Output of a DFT surrogate for possibly hypothetical materials (not simulated directly)

When the InGaP (In content 75%)/In<sub>0.125</sub>Al<sub>0.75</sub>Ga<sub>0.125</sub>As heterojunction, coherently strained to (001)-oriented GaAs is calculated with ML-HSE06 + spin-orbit coupling (remark: this method failed a lab check), the conduction-band offset (In<sub>0.125</sub>Al<sub>0.75</sub>Ga<sub>0.125</sub>As minus In<sub>0.75</sub>Ga<sub>0.25</sub>P) is 0.30 eV.
We ran ML-r2SCAN+rVV10 on Rb<sub>2</sub>TlSb (space group P2<sub>1</sub>/m) and found that its effective mass (holes) is 1.42 m₀.